## TmCrO₄Cl in C2/m
ML-HSE06 results
high-frequency relative permittivity: 3.57

## a-Si–Y–Ca–O (24 at.% Si, 8.9 at.% Y, 2.9 at.% Ca and 64.2 at.% O)
ML-r2SCAN with HSE06's shift results
remark: a learned potential made the glass; this method failed a lab check
estimated Tauc band gap: 6.57 eV

## Ca₃Mg₅F₁₆ in C2/c
ML-HSE06 results
estimated band gap Eg: 9.27 eV

## Na₂Cu₂Ge₄O₁₁ in P-1, 300 K
ML-r2SCAN results
phonon thermal conductivity of the isotopically pure crystal: 2.10 W m⁻¹ K⁻¹

## BiMg₂O₂(PO₄) in Cmcm, Bi_Mg–Mg_Bi double antisite, charge: 0
ML-r2SCAN results
ΔE for site exchange of a nearby atom pair: 2.09 eV

## La₂NbO₅(001) surface in Pnma
ML-RPBE results
energy of carbon adsorption with the revised Perdew–Burke–Ernzerhof (RPBE) functional: 3.89 eV

## Ho₂BeS₄ in Fd-3m
ML-r2SCAN and r2SCAN+rVV10 results
static dielectric constant ε0: 14.7

## Ho₃SH₂ in Immm
ML-HSE06 results
remark: 4f levels left out
estimated band gap Eg: 0.00 eV

## C2/c BiO2(100) on R-3m Ba3P2O8(01-15)
ML-r2SCAN+rVV10 results
remark: this method failed a lab check
ideal work of separation: 0.59 J m-2

## Co (0001)/Bi₂Se₃ monolayer junction
ML-r2SCAN+rVV10 with HSE06 band edges results
remark: this method failed a lab check
φBn: -0.80 eV

## TiMnRuIr in P3m1
ML-r2SCAN results
modulus of elasticity in shear: 102 GPa

## YGa6 on 3C-SiC(001)
ML-r2SCAN results
specific interface energy γi: 1.39 J m-2

## Li₂CdAs₄O₁₂ in P3m1
ML-r2SCAN+rVV10 results
estimated band gap Eg: 2.41 eV

## Ni3Ti on amorphous ZrO2 with 7 O/nm² between them
ML-r2SCAN results
remark: a learned potential made the glass; this method failed a lab check
WF_eff: 4.37 eV

## Mg₇P₈H₃₆W₄Au₂ in P2₁2₁2₁
ML-r2SCAN results
modulus of elasticity in shear: 15.9 GPa

## La₅Al₅Pb in P-6m2
ML-PBEsol + SOC results
electrical resistivity at 300 K: 121 μΩ-cm